# Surrogate-model predictions for known or invented materials (not first-principles results)

Calculations on amorphous S30Ge28Se42 with ML-r²SCAN+rVV10 (remark: a learned potential made the glass) yield a Young's modulus of 14 GPa.

Calculations on orthorhombic Al1 Cu1 La1 O4 [Cmcm] with ML-r²SCAN+U (remark: without LO-TO splitting) yield a highest zone-center phonon frequency of 799 cm⁻¹.

With ML-DFT (r2SCAN), we obtain for AuBe7Si [Pm] a predicted band gap of 0.0 eV.

With ML-DFT (r2SCAN), we obtain for rhombohedral Cd1 Hf1 Mg3 P8 [R-3] (remark: without LO-TO splitting) a highest zone-center phonon frequency of 460 cm⁻¹.

With ML-r²SCAN+rVV10, we obtain for Sr(111) on Ta2Si(101) (CuAl2 structure) (remark: this method failed a lab check) a work of separation of 2.0 J/m².

Calculations on the (110) surface of Pb3SnSe4 [P4/mmm] with an ML model of the study of adsorption in HSE06 (starting from r²SCAN's structures) yield an adsorption energy of O by HSE06 of 2.0 eV.

With ML-r²SCAN+rVV10, we obtain for a Mo3Ge(110) (Pm-3n)/TlCl(110) (Pm-3m) junction (remark: this method failed a lab check) a work of separation of 1.7 J/m².

Calculations on a TiIr3(110) (Pm-3m)/SrMg2Sb2(0001) (P-3m1) junction with ML-r²SCAN+rVV10 (remark: this method failed a lab check) yield a work of separation of 2.9 J/m².

Calculations on monoclinic ordered NaIn0.5Ga0.5Ge2 [Cc] with ML-DFT (r2SCAN) yield a bulk modulus of 49 GPa.

With ML-r²SCAN+U+rVV10, we obtain for monoclinic K2W2O5(C2O4)2·2H2O [P2_1/c] a hole mass of 17 m_e.

With ML-r²SCAN with HSE06's shift, we obtain for a-Zr0.76Ca0.24O1.76 (remark: a learned potential made the glass; this method failed a lab check) a predicted Tauc gap of 5.2 eV.

With ML-hybrid DFT (HSE06), we obtain for orthorhombic Al2 Ba1 Si2 [Cmcm] a predicted band gap of 0.0 eV.